monoclinic MgZnTe2O6 (space group C2/c, #15) was studied in ML-r2SCAN, where its static dielectric constant κ equals 10.
Within ML-r2SCAN, orthorhombic MnEuF4 (space group Cmcm, #63) is found to have a B0 of 68 GPa.